Estimated by a model fitted to DFT

compound, theory, remark, W_sep [J/m^2]
cubic MgAu(100)/tetragonal copper indium diselenide (110), ML-estimated r²SCAN+rVV10, this method failed a lab check: work of separation, 1.3
bcc cesium(100)/β-Zr₂N₂S(0001), ML-estimated r²SCAN+rVV10, this method failed a lab check: work of separation, 0.7
rhombohedral CuRhO₂(101̄4)/orthorhombic TaVO₅(010), ML-estimated r²SCAN+rVV10, -, 1.3
cubic Laves phase YRh₂(110)/MgCu2-type HfMo₂(110), ML-estimated r²SCAN+rVV10, -, 5.6
rutile-type ruthenium dioxide (101)/NaCl-type protactinium nitride (100), ML-estimated r²SCAN+rVV10, -, 4.6
ruthenium(0001)/magnesium carbonate (101̄4), ML-estimated r²SCAN+rVV10, this method failed a lab check: a work of adhesion's change between two substrates, 0.7
rhombohedral BiAlO₃(112̄0)/cubic copper tantalum sulfide (110), ML-estimated r²SCAN+rVV10, -, 1.2
P4/nmm CaHI(001) on Pnma Sb2S3(100), ML-estimated r²SCAN+rVV10, -, 0.2